# Values estimated by a neural network for possibly hypothetical materials

Q: What does ML-HSE give for a (31-2)-oriented surface of Mn4NiO8 (space group C2/m) (from the bulk band edges)?
A: The VBM depth below vacuum is 7.03 eV.

Q: What does ML-HSE give for the (001) surface of KLiNdNbO5 (space group P4/nmm) (from the bulk band edges) (remark: 4f levels left out)?
A: The VBM depth below vacuum is 5.19 eV.

Task: estimate the ML-r²SCAN result for a (121)-oriented surface of FeSr2SbO6 (space group I4/m) (from the bulk band edges).
Answer: VBM depth below vacuum 6.31 eV

Task: estimate the ML-r²SCAN result for a (11-1)-oriented surface of CaO2 (space group C2/c) (from the bulk band edges).
Answer: VBM depth below vacuum 4.92 eV

Task: estimate the ML-r²SCAN result for a (01-12)-oriented surface of PtCaF6 (space group R-3) (from the bulk band edges).
Answer: VBM depth below vacuum 8.38 eV

Task: estimate the ML-r²SCAN+rVV10 result for a (10-1)-oriented surface of VCrLa2S6 (space group P2_1/c) (from the bulk band edges).
Answer: VBM depth below vacuum 5.17 eV

Q: What does ML-HSE give for a (001)-oriented surface of MnGeBO5 (space group Cmme) (from the bulk band edges)?
A: The VBM depth below vacuum is 8.38 eV.

Q: What does ML-HSE give for the (11-20) surface of CdTiO3 (space group R3c) (from the bulk band edges)?
A: The VBM depth below vacuum is 7.61 eV.

Task: estimate the ML-r²SCAN result for a (10-1)-oriented surface of Bi2Ba2S5 (space group P2_1/c) (from the bulk band edges).
Answer: VBM depth below vacuum 4.65 eV

Task: estimate the ML-HSE result for a (0001)-oriented surface of V2Mg4O9 (space group P-3c1) (from the bulk band edges).
Answer: VBM depth below vacuum 6.41 eV

Task: estimate the ML-HSE result for a (11-1)-oriented surface of NbYO4 (space group P2/c) (from the bulk band edges).
Answer: VBM depth below vacuum 8.14 eV

Q: What does ML-r²SCAN give for the (0001) surface of Li8HfO6 (space group R-3) (from the bulk band edges)?
A: The VBM depth below vacuum is 4.26 eV.

Task: estimate the ML-HSE result for the (310) surface of GaSb2S4Cl (space group C2/m) (from the bulk band edges).
Answer: VBM depth below vacuum 6.41 eV

Q: What does ML-r²SCAN+U give for a (010)-oriented surface of Cu3Mn4Li2O12 (space group Immm) (from the bulk band edges)?
A: The VBM depth below vacuum is 6.02 eV.

Q: What does ML-r²SCAN+U give for a (100)-oriented surface of Cr5V2Ca6As3O26 (space group P2_1) (from the bulk band edges)?
A: The VBM depth below vacuum is 5.36 eV.

Task: estimate the ML-HSE result for the (010) surface of Ba2SnTe4 (space group Ama2) (from the bulk band edges).
Answer: VBM depth below vacuum 4.49 eV